{"compound": "Cd impurity in Rh at T = 750 K", "method": "ML-DFT (r2SCAN)", "GB segregation free energy [eV]": -0.6}
{"compound": "La in Co at 600 K", "method": "ML-DFT (r2SCAN)", "GB segregation free energy [eV]": -2.0}
{"compound": "Y impurity in Ta at T = 600 K", "method": "ML-DFT (r2SCAN)", "GB segregation free energy [eV]": -1.0}
{"compound": "Ga impurity in Ir at T = 800 K", "method": "ML-DFT (r2SCAN)", "GB segregation free energy [eV]": -0.4}
{"compound": "I in Mo at 900 K", "method": "ML-DFT (r2SCAN)", "GB segregation free energy [eV]": -1.7}
{"compound": "Cl impurity in Al at T = 500 K", "method": "ML-DFT (r2SCAN)", "GB segregation free energy [eV]": -1.4}
{"compound": "Ru impurity in Pd at T = 600 K", "method": "ML-DFT (r2SCAN)", "GB segregation free energy [eV]": -0.2}
{"compound": "Sb in Ag at 750 K", "method": "ML-DFT (r2SCAN)", "GB segregation free energy [eV]": -0.2}
{"compound": "B impurity in Al at T = 900 K", "method": "ML-DFT (r2SCAN)", "GB segregation free energy [eV]": -0.8}
{"compound": "O impurity in Mo at T = 700 K", "method": "ML-DFT (r2SCAN)", "GB segregation free energy [eV]": -2.7}
{"compound": "Br in Al at 450 K", "method": "ML-DFT (r2SCAN)", "GB segregation free energy [eV]": -1.6}